Task: estimate the ML-r2SCAN result for monoclinic CsAg2I3(100) surface (P2_1).
Answer: surface energy 0.11 J/m²